Surrogate-model predictions

1. C (carbon) (Fd3̄m), Zn_C-Vac_C complex: ML-hybrid DFT (HSE06) binding energy (positive if they attract) (Zn_C(-1) + v_C(-1) → Zn_C–v_C(-2)) 6.96 eV
2. AlN (aluminium nitride), Ca_Al-Mo_Al complex: ML-predicted hybrid DFT (HSE06) binding energy (positive if they attract) (Ca_Al(-1) + Mo_Al(-1) → Ca_Al–Mo_Al(-2)) -0.27 eV
3. InP (indium monophosphide), Na_In-Zn_In complex: ML-predicted hybrid DFT (HSE06) binding energy (positive if they attract) (Na_In(0) + Zn_In(-1) → Na_In–Zn_In(-1)) 0.32 eV
4. hafnon (hafnium(IV) silicate), Te_O-Cᵢ complex: surrogate hybrid DFT (HSE06) (remark: shallow levels aren't counted) transition level above valence band (+6/+4) 0.37 eV
5. monoclinic zirconium(IV) oxide, C_O-Oᵢ complex: ML-predicted hybrid DFT (HSE06) (remark: shallow levels aren't counted) transition level above valence band (0/-2) 3.73 eV
6. α-quartz germanium(IV) oxide (P3₁21), F_O-Se_O complex: ML-estimated hybrid DFT (HSE06) binding energy (positive if they attract) (F_O(+1) + Se_O(+2) → F_O–Se_O(+3)) -0.71 eV
7. 4H-carborundum (P6₃mc), Cᵢ-Kᵢ complex: ML-hybrid DFT (HSE06) binding energy (positive if they attract) (C_i(-2) + K_i(+1) → C_i–K_i(-1)) 2.01 eV
8. polar orthorhombic hafnium(IV) oxide (Pca2₁), In_Hf-Y_Hf complex: surrogate hybrid DFT (HSE06) (remark: shallow levels aren't counted) transition level above valence band (+2/+1) 0.35 eV
9. GaN (gallium mononitride), Se_N-Gaᵢ complex: surrogate hybrid DFT (HSE06) binding energy (positive if they attract) (between neutral defects) -0.15 eV
10. diamond-cubic Ge (Fd-3m), Bi on Ge's site next to a vacancy of Ge: ML-predicted hybrid DFT (HSE06) (remark: shallow levels aren't counted) transition level below conduction band (0/-1) 0.57 eV
11. h-boron nitride (P6₃/mmc), W_B-Zr_B complex: estimated hybrid DFT (HSE06) (remark: shallow levels aren't counted) transition level above valence band (+2/+1) 2.55 eV
12. Si (elemental silicon), Pd_Si-Sb_Si complex: ML-estimated hybrid DFT (HSE06) (remark: shallow levels aren't counted) transition level above valence band (+1/0) 0.52 eV
13. alpha-tin(II) oxide, C_O-Ti_Sn complex: ML-hybrid DFT (HSE06) binding energy (positive if they attract) (C_O(0) + Ti_Sn(0) → C_O–Ti_Sn(0)) 0.07 eV
14. Ni (nickel), Vac_Ni-mediated Fe_Ni diffusion: surrogate DFT (r2SCAN) migration barrier 1.19 eV
15. rutile (titanium(IV) oxide), Si_Ti-Vac_Ti complex: surrogate hybrid DFT (HSE06) binding energy (positive if they attract) (Fermi level at mid-gap) 0.35 eV
16. Cu2O (Pn-3m), Lu on Cu's site next to interstitial Ni: estimated hybrid DFT (HSE06) (remark: shallow levels aren't counted) transition level above valence band (+1/0) 1.54 eV